Estimates, from a fitted model

For each compound: ML-estimated band gap [eV]; ML-estimated enthalpy of formation from the elements [eV/atom]; ML-estimated shear modulus [GPa]; ML-estimated Debye temperature [kelvins]; ML-estimated melting temperature T_m [K]
ZrFe₂O₃F₂ 2.79, -2.72, 47, 432, 1650
Cs₀.₉₂K₀.₀₈TmCdTe₃ 1.77, -1.19, 12, 136, 1325
Cu10As4Hg2S13 1.48, -0.24, 25, 254, 956
SbS [Pnnm] 1.32, -0.27, 16, 203, 861
HfSnTeO₅ 3.25, -2.25, 48, 342, 1574
Al₀.₅₆In₀.₀₃Ga₀.₄₁Si₀.₀₃N₀.₉₇ 4.40, -1.21, 120, 741, 2138
Pt₀.₉₇S₁.₉₇Se₀.₀₃ 0.90, -0.37, 37, 249, 1317
Pd₀.₄Ti₀.₆O₂ 1.59, -2.14, 90, 601, 1704
BaNa₂Nb₂O₇ 3.37, -2.86, 55, 440, 1595
Ba0.81Cd0.19WO4 4.12, -2.63, 30, 269, 1456
Ni0.08Cu0.92Al2O4 2.76, -2.73, 90, 688, 1795
BaSb₄S₇ 1.69, -0.65, 16, 209, 966
ErAsO₄ 5.82, -2.72, 62, 440, 1948
LaMnNO [P4/nmm] 1.36, -2.02, 47, 336, 1760
AgZn2AlTe4 1.99, -0.51, 21, 205, 1242
Rb₂Ba₀.₃Mg₀.₇Sb₂Se₁₁ 1.65, -0.62, 11, 163, 806
Cu0.89Ge1.56Si1.04P2.5 1.03, -0.16, 46, 395, 1066
Na₂P₂PdSe₆ 1.76, -0.57, 9, 166, 742
AgS₂ 1.63, -0.09, 17, 238, 857
Bi₀.₅₂Sb₁.₄₈Te₃ 0.17, -0.13, 19, 166, 861
AsBrO₂Pb 2.97, -1.26, 21, 202, 873
CsCrP₂O₇ [P2/c] 3.11, -2.53, 38, 411, 1456
SrLa₂Te₅O₁₄ 3.83, -2.04, 26, 267, 1239
Yb2Bi3P5O17 2.46, -2.52, 35, 328, 1387
BIO 4.80, -1.44, 9, 175, 599
SrMgP₂Se₇ 2.28, -0.81, 14, 201, 965
Ca₁₀Mo₃SeO₂₁ 3.19, -2.82, 45, 446, 1809
AlTaSe₄ 1.13, -0.92, 21, 202, 1326
NdZnP₀.₀₅As₀.₉₅O 1.87, -1.96, 44, 320, 1849
Cs₃HoCl₆ 6.79, -2.48, 7.7, 148, 1130
Ge0.02Pb0.98Se 0.23, -0.49, 26, 165, 1315
Cs₂FeGe₃Se₈ 1.82, -0.69, 10, 162, 945